Approximate values from a learned model for real and hypothetical materials (not simulated directly):

- ordered CuGa0.5Al0.5SeTe (space group C2): ML-r²SCAN e⁻ polaron binding energy 3 meV
- CdYGaSe3S (space group P-1): ML-r2SCAN+rVV10 and r2SCAN e⁻ polaron binding energy 29 meV
- Ba2TaN3 (space group C2/c): ML-r²SCAN e⁻ polaron binding energy 94 meV
- MgAl6CoSnO13 (space group P21/c): ML-r²SCAN e⁻ polaron binding energy 156 meV